README: all listed values are machine-learned estimates of what the stated method would give and should not be cited as calculations or measurements. Some random noise has been added.

In ML-estimated r2SCAN+rVV10, the relaxed separation work (lower of the values for leaving the impurity on the film or on the substrate) associated with a film of Ag(001) on Nb2O5(111) with Ti at 1/3 monolayer coverage at the interface (remark: this method failed a lab check: a work of adhesion's change between two substrates) is 0.8 J m⁻².
Modelling interstitial Nb at the junction of PdCoO2 and Si(111) (remark: an idealized interface) with ML-estimated r2SCAN, one finds that the segregation energy (minimum dopant energy over interface sites minus its energy within the semiconductor) is -0.90 eV.
ML-estimated HSE06 puts the binding energy (energy released on pairing) for neutral defects for Cl in an interstitial position next to Mo substituting for Sn (Cl(i)–Mo(Sn)) in rutile tin(IV) oxide (P4_2/mnm) at 1.6 eV.
For Mo(110) on baddeleyite-type HfO2(111) with F impurities at 1.2e15 cm⁻² between them (remark: not checked against measurements), the work of separation (relaxed separated slabs minus the joined interface, per unit area, with the impurity on its preferred side) expected from ML-estimated r2SCAN is 0.38 J m⁻².
Next is Cd(0001) bonded to B-terminated NbB2(0001) with 12.0 atoms/nm² of N in between (remark: not checked against measurements), where ML-estimated r2SCAN puts the work of separation (relaxed, with the impurity staying on whichever surface gives the lower energy) at 0.23 J m⁻².
Based on ML-estimated HSE06, the binding energy (positive if they attract) (between neutral defects) for the complex formed by the nitrogen interstitial and bismuth incorporated on the titanium sublattice in tetragonal SrTiO₃ (I4/mcm) is estimated at about 2.9 eV.
The ML-estimated HSE06 functional places the complex binding energy (energy released on pairing) for neutral defects for Sc(C)-Fe(C) in diamond (carbon) at about 2.5 eV.
Applied to a single Mo interstitial at the boundary between Si(110) and a film of YZn (relaxed from COD 1541248) (remark: an idealized interface), ML-estimated r2SCAN gives the segregation energy (minimum dopant energy over interface sites minus its energy within the semiconductor) as about -2.8 eV.
Our ML-estimated HSE06 estimate of the pair binding energy for neutral pair from neutral constituents (energy released on pairing) for a Mn(Al)-Hf(i) pair in alpha-alumina is about 4.7 eV.
If ML-estimated HSE06 is used for the Be3SnV cluster in Si, the resulting total complex binding energy (summed formation energies of the neutral constituents minus that of the neutral cluster) is 5.50 eV.
[ML-estimated HSE06] The interstitial-to-cluster binding energy for the complex formed when an interstitial Zn atom joins a cluster of three C substituted next to a vacancy in Ge (germanium) (remark: all defects neutral) is 4.8 eV.
Within ML-estimated HSE06, the binding energy (positive if they attract) (between neutral defects) for the (Li_i + Fe_i) complex in Ge comes to 0.8 eV.
Based on ML-estimated HSE06, the association energy (neutral pair from neutral constituents, positive means attraction) for substitutional Pt next to substitutional Nb in Si is estimated at 1.88 eV.
The short answer is that the ML-estimated r2SCAN relaxed work of adhesion for Co(0001)/AlN(10-10) with Cl at a coverage of 0.21 ML between film and substrate (remark: not checked against measurements) is 0.31 J m⁻².
Next is Ta$_{i}$–S$_{C}$ in 3C-SiC (F$\bar{4}$3m, cubic), where ML-estimated HSE06 puts the pair binding energy (energy released on pairing) for neutral pair from neutral constituents at -0.1 eV.
Method: ML-estimated HSE06; property: E_bind for neutral defects (energy released on pairing); structure: the F_O-Nbᵢ complex in HfO₂ (Pca2₁); value: about -0.13 eV.
Within the ML-estimated r2SCAN approximation, the relaxed work of separation for Ti-terminated Ti2SC(0001) covered first with 4.4e14 atoms/cm² of H and then with Ag(001) (remark: not checked against measurements) takes the value about 2.3 J m⁻².
The ML-estimated HSE06 association energy (positive = bound) for neutral defects for Ba on Sr's site next to Sb on O's site in tetragonal SrTiO3 (I4/mcm) is about 0.21 eV.
